Predictions of a model fitted to DFT for possibly hypothetical materials:

ML-r2SCAN gives ZnCa3LiB2 (space group No. 141) an average volume per atom of 22.4 Å^3/atom.
ML-r²SCAN+rVV10 gives TlInTe2 (211) covered by BaZnF4 (010) an interface dipole (ID) of -0.24 eV.